Values estimated by a neural network for known or invented materials

## BaBe₂V₂O₈ (P-3, #147)
ML-r²SCAN results
estimated band gap volume deformation potential: -0.90 eV

## C₁₀H₁₀LiCoO₃ (C2, #5)
ML-r2SCAN+rVV10 results
estimated band gap volume deformation potential: -0.10 eV

## K₂Zr₂O₅ (C2/m, #12)
ML-r²SCAN results
estimated band gap volume deformation potential: -1.07 eV

## BaMn₃O(PO₄)₃ (P2₁/m, #11)
ML-r2SCAN+U results
estimated band gap volume deformation potential: -1.56 eV

## K₂SiF₆ (P-3m1, #164)
ML-r2SCAN+rVV10 results
estimated band gap volume deformation potential: -6.09 eV

## Be4V2O9 (P-3c1)
ML-r²SCAN results
estimated band gap volume deformation potential: -1.60 eV

## Hf₂RuFeBi₂ (I-42d, #122)
ML-r²SCAN results
estimated band gap volume deformation potential: -3.38 eV

## Sr₃Ge₂S₄ (P2₁/c, #14)
ML-r2SCAN+rVV10 results
estimated band gap volume deformation potential: 1.35 eV

## Ti₂Br₃Cl₃ (Pm, #6)
ML-r2SCAN+U+rVV10 results
estimated band gap volume deformation potential: 0.80 eV

## C₁₁H₁₃ClN₂O (P-1, #2)
ML-r2SCAN+rVV10 results
estimated band gap volume deformation potential: 0.86 eV

## AlTe (Fmm2, #42)
ML-r2SCAN+rVV10 results
estimated band gap volume deformation potential: 4.85 eV

## FeSi₃Bi₁₂Te₅S₁₅ (C2/m, #12)
ML-r2SCAN+rVV10 results
estimated band gap volume deformation potential: 1.98 eV

## Be₂AlFeO₅ (Ama2, #40)
ML-r²SCAN results
estimated band gap volume deformation potential: 0.09 eV

## GaVF₃ (Pm-3m, #221)
ML-r2SCAN+U results
estimated band gap volume deformation potential: 1.20 eV

## KCu₂MoBr₈ (P-1, #2)
ML-r2SCAN+rVV10 results
estimated band gap volume deformation potential: 0.74 eV

## Na₂CuO₂ (Immm, #71)
ML-r²SCAN results
estimated band gap volume deformation potential: -0.57 eV

## TaS3 (P-1)
ML-r2SCAN+rVV10 results
estimated band gap volume deformation potential: 1.71 eV

## BaMg(CO₃)F₂ (P3, #143)
ML-r²SCAN results
estimated band gap volume deformation potential: -4.16 eV

## Ca₂(AsO₄)Cl (P4₂/mmc, #131)
ML-r²SCAN results
estimated band gap volume deformation potential: -2.84 eV

## KIn(CO3)2 (R-3)
ML-r2SCAN+U results
estimated band gap volume deformation potential: -3.34 eV

## Ga₃Fe₃Hg₂IrF₂₆ (Cmmm, #65)
ML-r²SCAN results
estimated band gap volume deformation potential: 0.51 eV

## IrPbSe (P21/c)
ML-r²SCAN results
estimated band gap volume deformation potential: -1.31 eV

## Ba2NaInO4 (P4/mmm)
ML-r²SCAN results
estimated band gap volume deformation potential: -3.61 eV

## Sr₃W₂S₉ (R-3m, #166)
ML-r²SCAN results
estimated band gap volume deformation potential: 2.31 eV

## CaMoO3F2 (Cmcm)
ML-r2SCAN+U results
estimated band gap volume deformation potential: -0.18 eV

## K₂GdNb₅O₁₅ (Cmmm, #65)
ML-r²SCAN results
estimated band gap volume deformation potential: -2.03 eV

## Ba₂NaZn₃C₂O₆F₈ (P-1, #2)
ML-r²SCAN results
estimated band gap volume deformation potential: -1.06 eV

## Ge₃RuO₄ (P2₁/m, #11)
ML-r²SCAN results
estimated band gap volume deformation potential: 0.62 eV

## SrCuInP2 (C2/m)
ML-r²SCAN results
estimated band gap volume deformation potential: -1.94 eV

## C₂₆H₃₆N₂O₂ (P-1, #2)
ML-r2SCAN+rVV10 results
estimated band gap volume deformation potential: 0.82 eV

## BaZn₂V₂S₈ (P-3, #147)
ML-r²SCAN results
estimated band gap volume deformation potential: 0.42 eV